Neural-network predictions for real and hypothetical materials (not calculations)

formula, space group, system, method, remark, result
Hf₂ON₂, I4/mmm, Nb_Hf, ML-r²SCAN with HSE06 band edges, further charges may be stable, transition level above valence band (+1/0) 2.47 eV
germanium carbide (GeC), P6₃mc, "(213̄0) slab, from the bulk band edges", ML-r²SCAN, -, ionization potential 5.66 eV
β-Al0.5In0.25Ga1.25O3/β-Al1.5Ga0.5O3 on β-Ga2O3(−201), -, -, an ML model of a dielectric-dependent hybrid+SOC, this method failed a lab check, electron barrier from the first layer into the second 0.92 eV
Pd₂Ga contact to F-terminated diamond(110), -, -, ML-r²SCAN, -, interface energy -3.40 J/m²
MgNi₅As₄, P1̄, "neutral V_As, As-rich limit", ML-r²SCAN+rVV10, -, formation energy 1.58 eV
CoGe2S4, C2, (110) surface, ML-r²SCAN, -, surface energy 0.38 J/m2
sodium sulfide (Na₂S), Fm3̄m, (1 1 1) slab, ML-r²SCAN+rVV10, -, ionization potential 4.15 eV
amorphous Zr₀.₅₉Hf₀.₄₁O₀.₅₄₅N₀.₉₇, -, -, ML-r²SCAN with HSE06's shift, a learned potential made the glass; this method failed a lab check, predicted Tauc gap 2.85 eV